Surrogate-model predictions

ML-r2SCAN+rVV10 run on I4/mmm Pt2Si(100)/P6/mmm VB2(10-12) junction finished: work of separation = 3.39 J/m^2
ML-r2SCAN+rVV10 run on Cmcm YSi(010)/Fm-3m Co2FeAl(110) junction finished: work of separation = 2.53 J/m^2